Estimates, from a fitted model

Table. ML-estimated forbidden gap [electron-volts].
Zn5In2Te8 [F-43m] 1.7
Ge<sub>3</sub>Bi<sub>2</sub>S<sub>6</sub> 1.1
TeB<sub>2</sub>Se<sub>3</sub>Br<sub>2</sub> 1.7
MgInAlSe<sub>4</sub> 2.8
Pr<sub>0.95</sub>Li<sub>0.05</sub>As<sub>2</sub> 0.66
Hf3Sb2Se9 0.9
Ag<sub>8</sub>AlTe<sub>6</sub> 0.8
KZnCuF<sub>6</sub> 3.2